Estimated by a model fitted to DFT

Task: estimate the ML-predicted HSE06 result for interstitial Cu and a single In atom replacing Zr on neighbouring sites in Hf0.5Zr0.5O2 in hafnia's polar orthorhombic form, with Hf and Zr in alternate (001) planes.
Answer: association energy for In_Zr(-1) + Cu_i(-1) → In_Zr–Cu_i(-2) 0.19 eV

Q: What does surrogate HSE06 give for a H atom at an interstitial site beside substitutional Ag on the Ge sublattice in diamond-cubic Ge (Fd-3m)?
A: The reaction energy gain for Ag_Ge(-2) + H_i(+1) → Ag_Ge–H_i(-1) is 1.24 eV.

Q: What does ML-predicted HSE06 give for the Si_C-Te_Si pair in 4H-SiC?
A: The stabilization energy of the pair in Si_C(0) + Te_Si(+1) → Si_C–Te_Si(+1) is 0.67 eV.

Q: What does ML-predicted HSE06 give for Hf in place of one Zn atom paired with Y replacing a Zn atom in wurtzite ZnO?
A: The binding energy associated with Hf_Zn(+2) + Y_Zn(+1) → Hf_Zn–Y_Zn(+3) is -0.83 eV.

Task: estimate the ML-predicted HSE06 result for the Cu_i-Ni_i complex in zinc-blende SiGe (F-43m) (an ordered alloy).
Answer: binding energy for Cu_i(+1) + Ni_i(0) → Cu_i–Ni_i(+1) 0.24 eV

Q: What does surrogate HSE06 give for substitutional Se on the O sublattice paired with a N_i interstitial in m-HfO2?
A: The reaction energy gain for Se_O(0) + N_i(+2) → Se_O–N_i(+2) is 0.59 eV.

Q: What does ML-HSE06 give for the Hf_Al-P_O complex in θ-Al2O3 (C2/m)?
A: The complex binding energy, Hf_Al(-1) + P_O(-1) → Hf_Al–P_O(-2) is 0.27 eV.

Q: What does estimated HSE06 give for a cobalt interstitial beside fluorine on the oxygen site in β-Ga2O3?
A: The binding energy for E_F pinned at mid-gap is -0.85 eV.

Q: What does estimated HSE06 give for the Y_Zr-V_Zr complex in monoclinic ZrO2?
A: The reaction energy gain for Y_Zr(-1) + v_Zr(-2) → Y_Zr–v_Zr(-3) is 0.07 eV.

Task: estimate the ML-HSE06 result for Ga on Si's site next to Ge on Si's site in β-Si3N4.
Answer: binding energy (positive if they attract) (Ga_Si(-1) + Ge_Si(0) → Ga_Si–Ge_Si(-1)) -0.06 eV

Task: estimate the ML-predicted HSE06 result for one Sn atom in place of a host Al atom in the first coordination shell of the Sr_Al substitutional defect in rhombohedral LaAlO3 (R-3c).
Answer: binding energy in the neutral charge state 4.37 eV

Task: estimate the ML-predicted HSE06 result for the nearest-neighbour configuration of Ag substituting for Si and substitutional P on the Si site in ZrSiO4 (I41/amd).
Answer: defect-pair binding energy for Ag_Si(-2) + P_Si(+1) → Ag_Si–P_Si(-1) 0.8 eV

Task: estimate the ML-predicted HSE06 result for Ta substituting for Ga and Lu on the Ga sublattice on neighbouring sites in wurtzite GaN (P63mc).
Answer: complex binding energy, Lu_Ga(0) + Ta_Ga(+2) → Lu_Ga–Ta_Ga(+2) 0.17 eV

Task: estimate the ML-estimated HSE06 result for Zr on B's site next to Zr on B's site in BN (F-43m).
Answer: binding energy (positive if they attract) (Fermi level at mid-gap) -0.4 eV

Q: What does surrogate HSE06 give for Br on N's site next to interstitial Cl in wurtzite AlN?
A: The binding energy (Fermi level at the conduction band's bottom) is 0.57 eV.

Q: What does ML-HSE06 give for Sn on the Ga sublattice next to the As interstitial in zinc-blende GaAs (F-43m)?
A: The fixed-charge binding energy (q = +2) is -0.35 eV.

Q: What does estimated HSE06 give for B on Ca's site next to interstitial H in fluorite CaF2?
A: The pair binding energy at total charge 0 is 3.29 eV.

Q: What does estimated HSE06 give for the Be-on-Mg substitution immediately neighbouring the Ti_Mg substitutional defect in rock-salt MgO?
A: The pair binding energy for a Fermi level at the valence band's top is 0.01 eV.

Task: estimate the surrogate HSE06 result for an In_Y substitution beside Al in place of one Y atom in cubic Y2O3 (Ia-3).
Answer: pair binding energy (Al_Y(0) + In_Y(-2) → Al_Y–In_Y(-2)) 0.46 eV

Q: What does estimated HSE06 give for the Bi_Si-Na_i complex in silicon?
A: The pair binding energy (Bi_Si(0) + Na_i(+1) + e⁻ → Bi_Si–Na_i(0)) is 0.18 eV.

Task: estimate the ML-estimated HSE06 result for Y on the Ti sublattice directly beside a single Mn atom replacing Ti in anatase TiO2 (I41/amd).
Answer: binding energy associated with Mn_Ti(+2) + Y_Ti(0) → Mn_Ti–Y_Ti(+2) 0.22 eV

Task: estimate the estimated HSE06 result for a nearest-neighbor pair of Se substituting for Te and Cu replacing a Zn atom in zinc-blende ZnTe.
Answer: charge-neutral pair binding energy 0.15 eV

Task: estimate the ML-estimated HSE06 result for the nearest-neighbour pair of the H_i defect and the N_i defect in rutile GeO2 (P42/mnm).
Answer: binding energy of the +1 complex 0.75 eV

Task: estimate the estimated HSE06 result for a complex of the indium vacancy and a beryllium atom at an interstitial site in bixbyite In2O3 (Ia-3).
Answer: neutral complex dissociation energy 4.44 eV